{"compound": "FeAlSc2As4O16", "space_group": "#119", "system": "(116) surface plane, from the bulk band edges", "method": "ML-r²SCAN+U", "ionization potential (IP) [eV]": 8.14}
{"compound": "Ca4O(PO4)2", "space_group": "P21", "system": "(001) surface, from the bulk band edges", "method": "ML-hybrid DFT (HSE06)", "ionization potential (IP) [eV]": 6.48}
{"compound": "PbNpCrO5", "space_group": "C2/m", "system": "(110) surface, from the bulk band edges", "method": "ML-DFT (r2SCAN)", "ionization potential (IP) [eV]": 4.62}
{"compound": "BaCO3", "space_group": "P321", "system": "(0001) surface, from the bulk band edges", "method": "ML-DFT (r2SCAN)", "ionization potential (IP) [eV]": 4.88}